{"formula": "P63/mmc Be(0001) on P21/c TaON(100)", "xc": "ML-r2SCAN+rVV10 with HSE06 band edges", "remark": "this method failed a lab check", "p-type SBH [eV]": 2.9}
{"formula": "BaGeO8P2", "sg": "#147", "xc": "ML-r2SCAN shifted to the HSE06 gap", "energy at which direct absorption first reaches 10 per micrometre [eV]": 7.7}
{"formula": "interface between CuZn (110) and W2C (111) (ζ-Fe2N type)", "xc": "ML-r2SCAN+rVV10", "vertical distance across the interface [Å]": 1.6}
{"formula": "Ir2CuGa3", "sg": "P4/mmm", "xc": "ML-DFT-r2SCAN", "g(E_F) [per eV per atom]": 0.21}
{"formula": "As2CaF12", "sg": "#5", "xc": "ML-r2SCAN+rVV10 and r2SCAN", "maximum shear piezoelectric response d_shear [pC/N]": 13}
{"formula": "yttrium orthotantalate", "sg": "#88", "xc": "ML-DFT-r2SCAN", "crystallographic density D_x [g cm⁻³]": 7.5}
{"formula": "AgRb2Se4Ta", "sg": "#70", "xc": "ML-r2SCAN+rVV10", "lattice vibrational free energy at 100 K [meV atom⁻¹]": 11}
{"formula": "Sr3La3Al15Cu7Pt3", "sg": "P-1", "xc": "ML-DFT-r2SCAN", "lowest plasmon energy [eV]": 13}
{"formula": "Mo5PdTa6", "sg": "#71", "xc": "ML-DFT-r2SCAN", "width of the hyperbolic region [eV]": 0.00}
{"formula": "AuBNSr2", "sg": "#123", "xc": "ML-DFT-r2SCAN", "R(650 nm) [%]": 42}
{"formula": "Cu5InMg5Rh4", "sg": "#31", "xc": "ML-DFT-r2SCAN", "ε_2^inter(0.5 eV)": 73}
{"formula": "Ba3Ni2RhSn3", "sg": "#189", "xc": "ML-DFT-r2SCAN", "lowest plasmon energy [eV]": 11}
{"formula": "CsF12IrK7", "sg": "#2", "xc": "ML-DFT-r2SCAN", "crystal binding energy relative to isolated atoms [eV atom⁻¹]": 3.9}
{"formula": "C18H30CoAl8O10", "sg": "P-1", "xc": "ML-r2SCAN+rVV10", "electron effective mass for density of states calculations [mₑ]": 12}
{"formula": "HPZn2", "sg": "#19", "case": "(010) facet", "xc": "ML-DFT-r2SCAN", "energy of filled surface states above the top of the valence band [eV]": 0.17}
{"formula": "Ca3GaZn3", "sg": "#12", "xc": "ML-DFT-r2SCAN", "resistivity–mean free path product along the worst axis [×10⁻¹⁶ Ω m²]": 37}
{"formula": "AgIn3Ti", "sg": "#186", "xc": "ML-DFT-r2SCAN", "Q_LSP (−ε′/ε″) at 633 nm": 0.1}
{"formula": "Ta3Ti4Mn6", "sg": "R-3m", "xc": "ML-DFT-r2SCAN", "E_coh with spin-orbit coupling [eV atom⁻¹]": 4.7}
{"formula": "Te2TlY", "sg": "#166", "case": "T = 300 K", "xc": "ML-r2SCAN+rVV10", "heat-capacity-weighted mean anharmonic linewidth relative to frequency (%)": 2.9}
{"formula": "Ca4Pd3Se10Th3", "sg": "#11", "xc": "ML-DFT-r2SCAN", "resistivity–mean free path product along the worst axis [×10⁻¹⁶ Ω m²]": 749}
{"formula": "Ba3NiPt3", "sg": "#44", "xc": "ML-DFT-r2SCAN", "solar absorptivity of the opaque material [%]": 54}
{"formula": "Ca7Cd4MoP4Te8", "sg": "#1", "xc": "ML-r2SCAN+rVV10", "Young's modulus of elasticity [GPa]": 44}
{"formula": "Ir4Zn", "sg": "#74", "xc": "ML-DFT-r2SCAN", "ε_2^inter(2 eV)": 37}
{"formula": "Sr2Lu2O5Mo", "sg": "P4/mmm", "xc": "ML-DFT-r2SCAN", "reflectivity at the dip wavelength [%]": 16}